Properties predicted by machine learning for real and hypothetical materials:

When La4In2O9 (space group P21/c) is calculated with ML-r2SCAN shifted to the HSE06 gap, the predicted onset above band gap is 0.201 eV.
When Cr$_4$GaGeO (space group Cmcm) is calculated with ML-r²SCAN, the states at the Fermi level is 0.377 per eV per atom.
When CuBe$_2$ (space group P$\bar{3}$m1) is calculated with ML-r²SCAN, the interband ε2 (3 eV) is 13.6.
We ran ML-r2SCAN and HSE06 on Li$_2$U$_2$CuPb$_2$O$_{11}$ (space group P$\bar{4}$m2) and found that its reflectance below the gap is 0.142.
When K$_2$BeO$_2$ (space group P2$_1$/c) is calculated with ML-r2SCAN + SOC, the r2SCAN gap with the coupling is 3.59 eV.
When KYGeTe$_3$ (space group Immm) is calculated with ML-r2SCAN+rVV10, the distance to the next conduction band is 0.50 eV.
When Nd6MnBi2 (space group P-62m) is calculated with ML-r²SCAN (remark: 4f moments left out), the lead of parallel spins over the best other order is -5 meV per magnetic atom.
When ScPd$_5$Te$_4$ (space group Aem2) is calculated with ML-r²SCAN, the daylight through a 10 nm film is 34.9 %.
We ran ML-r²SCAN on La2Rh4IrSb3 (space group P-4m2) and found that its unscreened plasma energy of free electrons is 2.94 eV.
We ran ML-r2SCAN+rVV10 with HSE06 band edges on the F$_\text{Te}$ defect in NaPrTe$_2$ (space group Fd$\bar{3}$m) (remark: further charges may be stable; 4f levels left out) and found that its transition level below conduction band (+1/0) is 0.02 eV.
We ran ML-r²SCAN on the (1 3 0) Sr$_2$W$_2$Ag surface (space group Immm) and found that its tensile surface stress averaged over directions is 0.87 N/m.
We ran ML-r²SCAN on NaCa(CO3)(OH) (space group Pmn21) and found that its largest shear thickness coupling k2 is 4.9 %.
When La$_4$Ni$_3$C$_5$ (space group C2/m) is calculated with ML-r²SCAN, the least unscreened plasma energy over polarisations is 1.69 eV.
When Zr$_3$Nb$_3$Zn$_4$Ag$_4$Au$_4$ (space group F$\bar{4}$3m) is calculated with ML-r²SCAN, the reflectance (633 nm) is 55.8 %.
When Bi$_3$ScSn$_2$Se$_8$ (space group C2/m) is calculated with ML-r2SCAN+rVV10, the elastic constant (C44) is 20.3 GPa.
We ran ML-r²SCAN on Mg$_4$Pt$_3$Au (space group P4/mmm) and found that its Young's modulus is 144 GPa.